Surrogate-model predictions

We ran ML-predicted r2SCAN+rVV10 on F-43m AlAs(111)A on R-3m NaHoS2(0001) and found that its work of separation per unit area is 0.7 J m-2.